Machine-learning estimates, not calculations

Formula & Symmetry & System & Theory & Result \\
\hline
4H-SiC & - & Bi at a site normally held by C immediately neighbouring one S atom in place of a host C atom & ML-HSE06 & binding energy with the Fermi level at the valence band's top -1.01 eV \\
zinc-blende InP & - & vacant In site next to a Li interstitial & surrogate HSE06 & binding energy (positive if they attract) (between neutral defects) 1.45 eV \\
beta-Ga2O3 & C2/m & first-neighbour pair formed by an interstitial Ni atom and the I-on-O substitution & ML-predicted HSE06 & energy lowering upon pairing, I_O(+3) + Ni_i(+2) → I_O–Ni_i(+5) -1.47 eV \\
monoclinic HfO2 & - & I_O-O_i complex & ML-predicted HSE06 & binding energy for E_F pinned at mid-gap 1.27 eV \\